Every entry in this file is a machine-learned estimate of what the listed functional would return, not a calculated or measured result. Some random noise has been added.

Applied to polar orthorhombic HfO2 with F at an interstitial site sitting right next to interstitial Cu, ML-predicted HSE06 gives the binding energy (separated minus paired, all defects neutral) as about 4.3 eV.
Entry for an interstitial Pt atom at the plane of contact between amorphous Al2O3 and Si3Ge(001) (remark: an idealized interface; a learned potential made the glass): ML-predicted r2SCAN segregation energy (minimum dopant energy over interface sites minus its energy within the semiconductor) = -2.6 eV.
Within ML-predicted r2SCAN, the best-site segregation energy (interface minus semiconductor interior) for AuAl2 on SiGe(001) with interstitial Au at the interface (remark: an idealized interface) comes to -2.9 eV.
As for a single Nb atom replacing Si immediately neighbouring the Sr-on-Si substitution in silicon, the binding energy (neutral pair relative to its separate neutral parts, positive if bound) with ML-predicted HSE06 comes out at 3.8 eV.
Applied to Pt at a site normally held by Ge in the first coordination shell of the Sn-on-Si substitution in SiGe (F-43m) (remark: all defects neutral), ML-predicted HSE06 gives the pair binding energy as 0.4 eV.
For the complex binding energy (sum of the two neutral formation energies minus that of the neutral pair) for a single S interstitial and the Zr_Ge substitutional defect in adjacent positions in the SiGe, ordered as zinc blende (the real alloy is random) lattice, the ML-predicted HSE06 value is about 2.38 eV.
Our ML-predicted HSE06 estimate of the sequential binding energy (energy with which the preformed neutral cluster holds one further neutral interstitial) for a cluster of two Be substituted next to a vacancy in Ge with the S interstitial attached is 4.8 eV.
The ML-predicted r2SCAN functional places the best-site segregation energy for the Sn/Si(111) heterointerface hosting N substituting for Si (remark: an idealized interface) at -1.31 eV.
Going by ML-predicted r2SCAN, the energy of segregation (dopant at the optimal interface site minus dopant in the semiconductor) for one Co atom in an interstitial position at an interface site in the TiAl2 (relaxed from COD 1528043)/Si(001) stack (remark: an idealized interface) should be -1.87 eV.
The entry for the nearest-neighbour pair of one Cr atom in place of a host Ge atom and one Ni atom in place of a host Ge atom in SiGe records the ML-predicted HSE06 neutral complex binding energy as 0.5 eV.
In this work, the pair binding energy (neutral charge states, negative if unbound) for the Mg_Si substitutional defect next to F substituting for O in HfSiO4 at the ML-predicted HSE06 level is about 6.9 eV.
